Machine-learning estimates for real and hypothetical materials (not calculations).

- CuMg2S6Te (space group P1, no. 1): ML-r2SCAN and HSE06 largest longitudinal piezoelectric stress constant 0.8 C/m²